Values estimated by a neural network

amorphous scandium aluminum lanthanum oxide (Al/(Sc+Al+La) = 0.46, La/(Sc+Al+La) = 0.06) was studied in ML-r²SCAN (remark: a learned potential made the glass), where its estimated band gap including tail states equals 4.10 eV.